Bi<sub>2</sub>O<sub>2</sub>Pd<sub>2</sub>Te (space group I4mm, no. 107) by ML-r²SCAN+rVV10 => estimated electronic band gap 0.00 eV
Ba<sub>2</sub>Ge<sub>2</sub>MgOS<sub>6</sub>(111) slab (space group P-42<sub>1</sub>m, no. 113) by ML-r2SCAN meta-GGA => ionization energy 5.34 eV
AlBa<sub>3</sub>Cu<sub>6</sub>Pd<sub>4</sub>Sn<sub>6</sub> (space group P-42<sub>1</sub>m, no. 113) by ML-r2SCAN meta-GGA => bulk modulus 76 GPa
a-SiBC:H (25 at.% Si, 16 at.% B, 3 at.% C and 56 at.% H, 2.195 g/cc) by ML-r²SCAN+rVV10 (remark: a learned potential made the glass) => Young's modulus of elasticity 117 GPa